Estimates, from a fitted model

Columns: ML-estimated formation enthalpy [eV/at.]; ML-estimated incompressibility [GPa]
ZrSc2SiSe3 -1.5, 84
DySbS -1.6, 76
YbEr3As4 -1.5, 88
Cu4TiTe4 (I-42m, #121) -0.36, 51
Ba11P10 -1.2, 36.5
Si4Ni17 -0.36, 207
ZrBe13 -0.20, 125
Sr3Sc2N4 -1.3, 92
H3WO3N (Pmn21, #31) -1.2, 21.7
Ba2Sm6Se5O12 -2.9, 78
TlKS -0.8, 17.5
EuAg2Ga10 -0.23, 66
Cu2W 0.15, 205
B2Tl2TeO5 -1.7, 34.4
TlICl2 -0.68, 13.8
Er5Si3 -0.8, 79
Li2TaCl6 -1.8, 19.0
BaC -0.17, 23.1
Ge12Pb 0.04, 72
Ca(HS)2 -1.1, 20.8
Na6HgF8 (Fm-3m, #225) -2.7, 45.0
SiBi4Te7 -0.19, 36.4
Rb3AuS2 (I4132, #214) -1.1, 18.7
SmVS4 -1.4, 57
Tb2Se3 (terbium sesquiselenide) -2.1, 75
CaGd2O4 -3.6, 112
LiSe2 -0.66, 32.9
Sm2O2.78Te0.22 -3.7, 132
YAl1.2Cu0.8 -0.46, 80
Pr3Zn11 -0.38, 71
Cu4Gd3 -0.23, 66
Ba2Mg3Si4O13 -3.3, 79